Task: estimate the ML-r2SCAN meta-GGA result for GdGa7N8 (Cm).
Answer: average linear thermal expansion coefficient at room temperature 4.1 ×10⁻⁶ K⁻¹

Task: estimate the ML-r²SCAN+rVV10 result for ordered MgS0.25Se0.75 (P-43m, No. 215).
Answer: average linear thermal expansion coefficient at room temperature 5.2 ×10⁻⁶ K⁻¹

Q: What does ML-r²SCAN, quasi-harmonic to first order give for ZrPd2 (I4/mmm)?
A: The α_V/3 at room temperature (r2SCAN) is 10.7 ×10⁻⁶ K⁻¹.

Task: estimate the ML-r²SCAN, quasi-harmonic to first order result for Sc2HgN (Cmcm).
Answer: α_V/3 at room temperature (r2SCAN) 10.9 ×10⁻⁶ K⁻¹